Machine-learning estimates, not calculations

m-HfO2, arsenic on the oxygen site next to a calcium atom occupying a hafnium site / ML-predicted HSE06 (remark: shallow levels aren't counted) / location of ε(+1/0) above the valence band edge: 2.68 eV
w-AlN, Ga on the N site paired with a Co atom at an interstitial site / estimated HSE06 (remark: shallow levels aren't counted) / +2/+1 charge-state transition energy above the VBM: 1.85 eV
diamond (C), B_C-F_i complex / ML-estimated HSE06 (remark: shallow levels aren't counted) / -1/-2 ionization level above the VBM: 1.68 eV
hexagonal La2O3, extra, interstitial Cu atom next to interstitial La / estimated HSE06 (remark: shallow levels aren't counted) / ε(+5/+4) referenced to the valence band edge: 1.39 eV
cubic Y2O3 in Ia-3, complex of a Hf atom occupying an Y site and a C atom at an interstitial site / surrogate HSE06 (remark: shallow levels aren't counted) / +1/0 level, VBM-referenced: 3.3 eV
baddeleyite (ZrO2), interstitial Li next to interstitial Ni / surrogate HSE06 (remark: shallow levels aren't counted) / transition level for +2/+1 relative to the VBM: 2.93 eV
β-Ga2O3, complex of Ta on the Ga site and Ta substituting for Ga / surrogate HSE06 (remark: shallow levels aren't counted) / +1/0 thermodynamic level (from VBM): 3.86 eV
HfSiO4 in I41/amd, C_Hf-P_O pair / surrogate HSE06 (remark: shallow levels aren't counted) / +7/+5 charge-state transition energy above the VBM: 0.43 eV
wurtzite GaN in P63mc, S on N's site next to Si on N's site / ML-estimated HSE06 (remark: shallow levels aren't counted) / ε(+2/+1) − E_V: 0.85 eV
bulk hexagonal BN, interstitial Mn immediately neighbouring O on the N sublattice / estimated HSE06 (remark: shallow levels aren't counted) / E(0/-1) − E_VBM: 5.36 eV
ZrSiO4 in I41/amd, complex of Li in place of one Zr atom and Nb replacing a Zr atom / ML-predicted HSE06 (remark: shallow levels aren't counted) / 0/-2 level relative to the VBM: 1.36 eV
zinc-blende InP, nearest-neighbour pair of one Na atom in place of a host In atom and a single N atom replacing P / ML-predicted HSE06 (remark: shallow levels aren't counted) / transition level above valence band (-1/-2): 0.4 eV
α-Al2O3, titanium at an aluminum site next to interstitial chromium / surrogate HSE06 (remark: shallow levels aren't counted) / +4/+3 level relative to the VBM: 1.13 eV
Ge, sulfur substitutional next to a vanadium substitutional / ML-predicted HSE06 (remark: shallow levels aren't counted) / transition level above valence band (+1/0): 0.54 eV
Cu2O in Pn-3m, Ag on Cu's site next to Be on Cu's site / estimated HSE06 (remark: shallow levels aren't counted) / 0/-1 thermodynamic level (from VBM): 1.99 eV
β-Si3N4, Ge_Si-Be_i pair / estimated HSE06 (remark: shallow levels aren't counted) / +2/0 level relative to the VBM: 2.65 eV
Hf0.5Zr0.5O2 in hafnia's polar orthorhombic form, with Hf and Zr in alternate (001) planes, complex of As in place of one Hf atom and a W atom occupying a Hf site / surrogate HSE06 (remark: shallow levels aren't counted) / -3/-4 ionization level above the VBM: 5.08 eV
cubic Sc2O3 in Ia-3, Be in place of one Sc atom paired with a N interstitial / ML-estimated HSE06 (remark: shallow levels aren't counted) / transition level above valence band (+1/0): 2.43 eV
orthorhombic Si2N2O, substitutional Zr on the Si site and one Cu atom in an interstitial position side by side / ML-predicted HSE06 (remark: shallow levels aren't counted) / transition level for +2/+1 relative to the VBM: 0.67 eV
rutile GeO2 in P42/mnm, nearest-neighbour configuration of the Ga_Ge substitutional defect and Ti substituting for Ge / ML-estimated HSE06 (remark: shallow levels aren't counted) / 0/-1 ionization level above the VBM: 0.27 eV
rutile SnO2, complex of carbon at a tin site and a strontium atom occupying a tin site / ML-estimated HSE06 (remark: shallow levels aren't counted) / ε(-1/-2) above the valence band maximum: 1.69 eV
rutile TiO2, nearest-neighbour configuration of Ta on the Ti sublattice and the Fe interstitial / ML-estimated HSE06 (remark: shallow levels aren't counted) / +3/+2 level, VBM-referenced: 1.94 eV
zinc-blende GaAs in F-43m, Li at an interstitial site immediately neighbouring a vacancy on the As sublattice / surrogate HSE06 (remark: shallow levels aren't counted) / (+2/0) level measured from the valence band maximum: 0.52 eV
bixbyite In2O3, Cd on In's site next to interstitial Fe / ML-predicted HSE06 (remark: shallow levels aren't counted) / energy of the +2/+1 transition above the valence band top: 1.35 eV